Task: estimate the ML-HSE06 + spin-orbit coupling result for the junction between AlSb and Mg₀.₅₆₂₅Cd₀.₄₃₇₅Se on a (110) In₀.₅Ga₀.₅As substrate (remark: this method failed a lab check).
Answer: conduction band offset ΔEc (positive if lower in AlSb) -0.36 eV

Q: What does ML-HSE06 + spin-orbit coupling give for the junction between Cd₀.₅Zn₀.₅Se and Hg₀.₂₅Zn₀.₆₂₅Mg₀.₁₂₅S₀.₅Se₀.₅ on a (110) Zn₀.₆₈₇₅Cd₀.₃₁₂₅Se substrate (remark: this method failed a lab check)?
A: The conduction band offset ΔEc (positive if lower in Zn₀.₅Cd₀.₅Se) is -0.18 eV.

Q: What does ML-HSE06 + spin-orbit coupling give for the junction between In₀.₃₇₅Ga₀.₆₂₅As₀.₈₇₅Sb₀.₁₂₅ and Cd₀.₅Zn₀.₅Se on a (001) InP substrate (remark: this method failed a lab check)?
A: The conduction band offset ΔEc (positive if lower in In₀.₃₇₅Ga₀.₆₂₅As₀.₈₇₅Sb₀.₁₂₅) is 0.22 eV.

Q: What does ML-HSE06 + spin-orbit coupling give for the junction between GaP₀.₅₆₂₅As₀.₄₃₇₅ and In₀.₁₂₅Al₀.₆₈₇₅Ga₀.₁₈₇₅As₀.₃₇₅P₀.₆₂₅ on a (001) GaAs substrate (remark: this method failed a lab check)?
A: The conduction band offset ΔEc (positive if lower in GaAs₀.₄₃₇₅P₀.₅₆₂₅) is -0.22 eV.

Task: estimate the ML-HSE06 + spin-orbit coupling result for the junction between CdSe₀.₈₁₂₅S₀.₁₈₇₅ and Zn₀.₂₅Cd₀.₁₈₇₅Mg₀.₅₆₂₅Se on a (001) InP substrate (remark: this method failed a lab check).
Answer: conduction band offset ΔEc (positive if lower in CdS₀.₁₈₇₅Se₀.₈₁₂₅) 0.87 eV

Task: estimate the ML-HSE06 + spin-orbit coupling result for the junction between In₀.₁₈₇₅Al₀.₁₂₅Ga₀.₆₈₇₅As₀.₈₁₂₅P₀.₁₈₇₅ and ZnTe₀.₅Se₀.₅ on a (001) Zn₀.₆₈₇₅Cd₀.₃₁₂₅S substrate (remark: this method failed a lab check).
Answer: conduction band offset ΔEc (positive if lower in In₀.₁₈₇₅Al₀.₁₂₅Ga₀.₆₈₇₅As₀.₈₁₂₅P₀.₁₈₇₅) 0.32 eV

Task: estimate the ML-HSE06 + spin-orbit coupling result for GaSb/In0.4375Al0.5625As0.3125Sb0.6875 on InAs(001) (remark: this method failed a lab check).
Answer: conduction band offset ΔEc (positive if lower in GaSb) 0.13 eV

Q: What does ML-HSE06 + spin-orbit coupling give for the junction between ZnO and Ga₀.₆₈₇₅Al₀.₃₁₂₅N on a (10−10) Mg₀.₂₅Zn₀.₇₅O substrate (remark: this method failed a lab check)?
A: The conduction band offset ΔEc (positive if lower in ZnO) is 0.60 eV.

Task: estimate the ML-HSE06 + spin-orbit coupling result for Ga0.8125Al0.1875P0.875As0.125/AlAs0.9375Sb0.0625 on GaAs(110) (remark: this method failed a lab check).
Answer: conduction band offset ΔEc (positive if lower in Ga₀.₈₁₂₅Al₀.₁₈₇₅P₀.₈₇₅As₀.₁₂₅) -0.09 eV

Task: estimate the ML-HSE06 + spin-orbit coupling result for the junction between Al₀.₇₅In₀.₂₅Sb and AlSb₀.₇₅As₀.₂₅ on a (001) InAs substrate (remark: this method failed a lab check).
Answer: conduction band offset ΔEc (positive if lower in In₀.₂₅Al₀.₇₅Sb) -0.12 eV

Q: What does ML-HSE06 + spin-orbit coupling give for the junction between Ga₀.₁₈₇₅Al₀.₈₁₂₅P and InSb on a (001) GaAs substrate (remark: this method failed a lab check)?
A: The conduction band offset ΔEc (positive if lower in Al₀.₈₁₂₅Ga₀.₁₈₇₅P) is -0.15 eV.

Task: estimate the ML-HSE06 + spin-orbit coupling result for the junction between Cd₀.₅₆₂₅Zn₀.₄₃₇₅Se and Cd₀.₅₆₂₅Mg₀.₄₃₇₅S₀.₆₈₇₅Te₀.₃₁₂₅ on a (001) InP substrate (remark: this method failed a lab check).
Answer: conduction band offset ΔEc (positive if lower in Zn₀.₄₃₇₅Cd₀.₅₆₂₅Se) 0.34 eV